Task: estimate the ML-DFT-r2SCAN result for paired Cu-on-As and As-on-Cu antisites in alpha-Cu₂As₂O₇ (charge: 0).
Answer: site-exchange energy for two neighboring atoms 3.14 eV